A machine-learned model estimated all of the following values to approximate the stated functional; they are not calculations or measurements. Some random noise has been added.

System: boron on the Ge sublattice at an interface site in the Sb (arsenic type)/Ge(110) stack (remark: an idealized interface); functional: estimated r²SCAN; segregation energy per atom (most stable interface position minus a position inside the semiconductor): about -0.5 eV.
Method: estimated HSE; property: pair binding energy (positive = bound) for neutral pair from neutral constituents; structure: a Fe_i-Ti_i pair in beta-N4Si3; value: 2.0 eV.
Estimated r²SCAN predicts the best-site segregation energy (interface minus semiconductor interior) for the PdSn3 (relaxed from COD 1536193)/Si(100) interface with interstitial boron (remark: an idealized interface) to be -3.46 eV.
In estimated r²SCAN, the solute segregation energy (energy with the dopant at its preferred interface site less that with it in the semiconductor) associated with germanium occupying one Si site at the interface between Pt2Sn3 and Si(111) (remark: an idealized interface) is about -0.1 eV.
As for a complex of one vacancy and one Sb and one Se on adjoining lattice sites in diamond-cubic Ge (Fd-3m) (remark: all defects neutral), the total cluster binding energy with estimated HSE comes out at 3.7 eV.
With the estimated r²SCAN functional, the work of separation (relaxed separated slabs minus the joined interface, per unit area, with the impurity on its preferred side) for Ta(110)/TiN(001) with chromium at a dose of 2.2e14 cm^-2 between film and substrate (remark: not checked against measurements) works out to about 2.38 J/m².
For an interface between Hf2La2O7 and Si(100) containing platinum at an interstitial site (remark: an idealized interface; a learned potential made the glass), the interfacial segregation energy at the estimated r²SCAN level of theory is -0.4 eV.
For the binding energy (positive if they attract) (between neutral defects) of Au on Ge's site next to interstitial S in diamond-cubic Ge (Fd-3m), estimated HSE yields 0.8 eV.
We consider the C interstitial paired with a Zn dopant on a Si site in zinc-blende SiGe (ordered alloy), for which the estimated HSE pair binding energy (positive means attraction) for neutral defects is 1.1 eV.
The estimated HSE prediction for the association energy (positive means attraction) for neutral defects of the H_O-Te_O associate in hafnon (HfSiO4) is -0.16 eV.
Using estimated HSE, we find that the binding energy for neutral defects (> 0 is attractive) for the complex formed by niobium at the hafnium position and interstitial zirconium in m-HfO₂ is 1.4 eV.
Estimated r2SCAN+rVV10 predicts the interfacial work of separation (both surfaces relaxed, impurity retained by the one that binds it more strongly) for CoAl(110) in contact with B-terminated ScB2(0001) across an interface containing sulfur at a dose of 1.4e15 cm^-2 (remark: this method has passed no lab check, and failed one on pairs that react) to be 2.6 J/m².
Using estimated r²SCAN, we find that the relaxed work of separation for the Cu(001)/baddeleyite-type ZrO2(-111) junction incorporating a sheet density of 5.6e14 oxygen atoms per cm² (remark: not checked against measurements) is about 0.78 J/m².
The estimated HSE E_bind for neutral defects (> 0 is attractive) for interstitial Co next to interstitial F in ceria (CeO2) (Fm-3m) is 2.8 eV.
Checked the estimated r²SCAN relaxed work of adhesion for the La(111)-on-TiN(001) interface carrying chlorine at an areal density of 5.6 nm^-2 (remark: not checked against measurements) and got 0.46 J/m².
Estimated HSE puts the association energy (positive means attraction) for neutral pair from neutral constituents for interstitial Ag next to interstitial Li in diamond-cubic Ge (Fd-3m) at 0.3 eV.
According to estimated HSE, the pairing energy for neutral pair from neutral constituents (positive means attraction) for an Al–Hf defect pair (Al_i–Hf_i) in diamond cubic Si equals 1.31 eV.
